Q: What does ML-r2SCAN+rVV10 with HSE06 band edges give for the Cu₂CdSiTe₄(110)/Mg₃NF₃(100) heterojunction?
A: The valence offset (film less substrate) is 2.07 eV.

Q: What does ML-r2SCAN+rVV10 with HSE06 band edges give for the AgBr(100)/SrN₆(011) heterojunction, lattice match 3?
A: The valence offset (film less substrate) is 1.32 eV.

Task: estimate the ML-r2SCAN+rVV10 with HSE06 band edges result for the Gd₃NbO₇(010)/GaGeTe(0001) heterojunction (remark: 4f levels left out).
Answer: valence offset (film less substrate) -1.90 eV

Q: What does ML-r2SCAN+rVV10 with HSE06 band edges give for the GaAs(111)A/BP(111)B heterojunction?
A: The valence offset (film less substrate) is -0.03 eV.

Task: estimate the ML-r2SCAN+rVV10 with HSE06 band edges result for the LiCoO₂(0001)/SrTiO₃(100) heterojunction.
Answer: valence offset (film less substrate) 0.36 eV

Task: estimate the ML-r2SCAN+rVV10 with HSE06 band edges result for Fm-3m K2O(110) on P42/mnm SnO2(100), fit 2.
Answer: valence offset (film less substrate) 2.64 eV

Q: What does ML-r2SCAN+rVV10 with HSE06 band edges give for Fm-3m LiBr(100) on Pca21 PtGeSe(010), fit 2?
A: The valence offset (film less substrate) is -1.73 eV.

Q: What does ML-r2SCAN+rVV10 with HSE06 band edges give for the ZrS₃(001)/cubic ZrO₂(111) heterojunction, lattice match 2?
A: The valence offset (film less substrate) is 0.93 eV.

Q: What does ML-r2SCAN+rVV10 with HSE06 band edges give for R3m BaTiO3(11-20) on Pmc21 ScAlN2(100) [wurtzite (11-20)], fit 2?
A: The valence offset (film less substrate) is -2.44 eV.

Q: What does ML-r2SCAN+rVV10 with HSE06 band edges give for P63/mmc LiO(0001) on Immm LiC(112)?
A: The valence offset (film less substrate) is 1.47 eV.

Q: What does ML-r2SCAN+rVV10 with HSE06 band edges give for the La₂SiO₅(010)/RuAl₂(001) heterojunction?
A: The valence offset (film less substrate) is -4.12 eV.

Q: What does ML-r2SCAN+rVV10 with HSE06 band edges give for the BP(110)/Si(111) heterojunction, lattice match 3?
A: The valence offset (film less substrate) is -0.33 eV.

Q: What does ML-r2SCAN+rVV10 with HSE06 band edges give for Fm-3m Ar(111) on F-43m CdTe(100)?
A: The valence offset (film less substrate) is -5.83 eV.

Q: What does ML-r2SCAN+rVV10 with HSE06 band edges give for the Sr₂Ta₂O₇(010)/LiZnN(110) heterojunction?
A: The valence offset (film less substrate) is -3.51 eV.

Q: What does ML-r2SCAN+rVV10 with HSE06 band edges give for the CaTe(100)/Bi₂Te₂Se(0001) heterojunction?
A: The valence offset (film less substrate) is 0.61 eV.

Q: What does ML-r2SCAN+rVV10 with HSE06 band edges give for the GaS(0001)/As₂Te₃(001) heterojunction, lattice match 2?
A: The valence offset (film less substrate) is -1.26 eV.

Task: estimate the ML-r2SCAN+rVV10 with HSE06 band edges result for the CoF₂(100)/rhombohedral Al₂O₃(011̄2) heterojunction.
Answer: valence offset (film less substrate) 1.13 eV

Task: estimate the ML-r2SCAN+rVV10 with HSE06 band edges result for the KCl(100)/GeSe(001) heterojunction.
Answer: valence offset (film less substrate) -2.55 eV

Q: What does ML-r2SCAN+rVV10 with HSE06 band edges give for the hexagonal MoS₂(0001)/Ca₃VN₃(100) heterojunction?
A: The valence offset (film less substrate) is -0.58 eV.

Task: estimate the ML-r2SCAN+rVV10 with HSE06 band edges result for F-43m CuI(100) on Cc Ga2Se3(010).
Answer: valence offset (film less substrate) 0.67 eV

Q: What does ML-r2SCAN+rVV10 with HSE06 band edges give for the NaF(100)/SiC(110) (F4̄3m) heterojunction?
A: The valence offset (film less substrate) is -4.98 eV.

Q: What does ML-r2SCAN+rVV10 with HSE06 band edges give for P63/mmc WS2(0001) on Fm-3m PbTe(110)?
A: The valence offset (film less substrate) is -0.58 eV.

Task: estimate the ML-r2SCAN+rVV10 with HSE06 band edges result for Fm-3m CsF(100) on Fd-3m Co3O4(100).
Answer: valence offset (film less substrate) -1.79 eV

Task: estimate the ML-r2SCAN+rVV10 with HSE06 band edges result for F-43m GaSb(110) on P63/mmc Sc2O2S(0001).
Answer: valence offset (film less substrate) 1.82 eV